Neural-network predictions for materials that may not exist (not first-principles results):

[ML-r2SCAN] Sc8Zn3Cu3Ni2 (Cmc21): interband ε_2 at 3 eV = 11